ML-DFT-r2SCAN gives Ce2Zr8Ga2Cu7 in I4/mmm a largest spin moment within a sphere of 0.78 μB. ML-DFT-r2SCAN gives VFe2C2 in Cmcm a largest spin moment within a sphere of 2.27 μB. ML-r2SCAN+U predicts that Pu3NpH8Br4O8 in R-3m has a largest spin moment within a sphere of 4.29 μB. ML-DFT-r2SCAN predicts that La2FeMgN in P4/mmm has a largest spin moment within a sphere of 2.22 μB. ML-DFT-r2SCAN predicts that Ta4Cr2Al3C3 in C2/c has a largest spin moment within a sphere of 1.85 μB. ML-DFT-r2SCAN gives Ta4Al2Cr2Ga3Ag in Cmc21 a largest spin moment within a sphere of 2.31 μB. ML-DFT-r2SCAN gives Y2Ir2Te in P63/mmc a largest spin moment within a sphere of 0.25 μB. ML-r2SCAN+U+rVV10 gives K3Ti2MoBr3F9 in P-1 a largest spin moment within a sphere of 1.75 μB. ML-DFT-r2SCAN predicts that GaFeAl11 in C2/m has a largest spin moment within a sphere of 1.44 μB. ML-DFT-r2SCAN gives Ti5Co4Zn in P4/mmm a largest spin moment within a sphere of 1.47 μB. ML-r2SCAN+U gives Ra2Mn(OH)6 in P21/c a largest spin moment within a sphere of 4.29 μB. ML-DFT-r2SCAN gives TcFeSn4 in I4/mcm a largest spin moment within a sphere of 2.69 μB. ML-DFT-r2SCAN gives V12Ge3P in Pmmm a largest spin moment within a sphere of 0.28 μB. ML-DFT-r2SCAN gives VHfCo4Ga2 in R-3m a largest spin moment within a sphere of 1.25 μB. ML-r2SCAN+U gives MnGa2Ag2C4O13 in P21/m a largest spin moment within a sphere of 4.24 μB. ML-DFT-r2SCAN predicts that MgHfNiIr in F-43m has a largest spin moment within a sphere of 0.40 μB. ML-r2SCAN+U predicts that Fe3H3Se4S2 in Pmn21 has a largest spin moment within a sphere of 3.46 μB. ML-r2SCAN+U gives Sr2MnNbO6 in R-3 a largest spin moment within a sphere of 3.47 μB. ML-r2SCAN+U predicts that AlMnAsO6 in C2/c has a largest spin moment within a sphere of 2.62 μB. ML-DFT-r2SCAN gives Nb2Ru2Au in P4/mbm a largest spin moment within a sphere of 0.23 μB. ML-DFT-r2SCAN gives CrIr4PdGa2 in P4/mmm a largest spin moment within a sphere of 2.39 μB. ML-r2SCAN+U predicts that Mg3BaMn4O12 in Pmm2 has a largest spin moment within a sphere of 2.56 μB. ML-DFT-r2SCAN gives Tl2TaV2S6 in P-1 a largest spin moment within a sphere of 1.73 μB. ML-DFT-r2SCAN gives Zr3Mg3Cu in Imm2 a largest spin moment within a sphere of 0.31 μB.